# Output of a DFT surrogate for materials that may not exist (not simulated directly)

## LaCo₂Al [P6₃/mmc, hexagonal]
ML-r²SCAN results
stiffness coefficient c11: 155 GPa

## Sc₃Ir₄Zn [R3̄m, rhombohedral]
ML-r²SCAN results
stiffness coefficient c11: 298 GPa

## Fe13Cu3Ru3W [P4/mmm]
ML-r²SCAN results
stiffness coefficient c11: 283 GPa

## Ba₂Ni₄SbAs₃ [P4̄m2, tetragonal]
ML-r²SCAN results
stiffness coefficient c11: 135 GPa

## Ta₃Mo₄Cr [Fmmm, orthorhombic]
ML-r²SCAN results
stiffness coefficient c11: 400 GPa

## RaMgSi2O6 [C2/c]
ML-r²SCAN results
stiffness coefficient c11: 162 GPa

## Sc₄Ge₂AgAu [R3̄m, rhombohedral]
ML-r²SCAN results
stiffness coefficient c11: 155 GPa

## Pd₂PtY [P4/mmm, tetragonal]
ML-r²SCAN results
stiffness coefficient c11: 213 GPa

## Ba₃Pd₂In₄ [C2/m, monoclinic]
ML-r²SCAN results
stiffness coefficient c11: 50 GPa

## NaCl-type GdTe
ML-r2SCAN+rVV10 results
stiffness coefficient c11: 147 GPa

## KSbP₂S₆ [P1̄, triclinic]
ML-r²SCAN results
stiffness coefficient c11: 34 GPa

## Ca₂Y₄Al₃Rh₆ [C222₁, orthorhombic]
ML-r²SCAN results
stiffness coefficient c11: 137 GPa

## ScSiSbO6 [P42nm]
ML-r²SCAN results
stiffness coefficient c11: 308 GPa

## Au3Hg7 [Im-3m]
ML-r²SCAN results
stiffness coefficient c11: 75 GPa

## Pr₂Nb₆Al₂Ni₉S₂ [I4mm, tetragonal]
ML-r²SCAN results
stiffness coefficient c11: 234 GPa

## HfGaSi2 [Cmcm]
ML-r²SCAN results
stiffness coefficient c11: 222 GPa

## BaRh₄Ge₂ [P4̄3n, cubic]
ML-r²SCAN results
stiffness coefficient c11: 189 GPa

## BaRu₄Si₈ [I4/mmm, tetragonal]
ML-r²SCAN results
stiffness coefficient c11: 300 GPa

## Sr₂MnBe₂Ag₃Bi₆ [P4̄m2, tetragonal]
ML-r2SCAN+rVV10 results
stiffness coefficient c11: 77 GPa

## MgHfRhCu [F-43m]
ML-r²SCAN results
stiffness coefficient c11: 182 GPa

## BaMg2ZnF8 [Cmmm]
ML-r²SCAN results
stiffness coefficient c11: 161 GPa

## Ga₆GeTe₂ [I4mm, tetragonal]
ML-r²SCAN results
stiffness coefficient c11: 84 GPa

## Nd₂Mn₃P₄S₁₂ [P1̄, triclinic]
ML-r²SCAN results
stiffness coefficient c11: 75 GPa

## Mg₃ZnTeSe₃ [P3m1, trigonal]
ML-r2SCAN+rVV10 results
stiffness coefficient c11: 75 GPa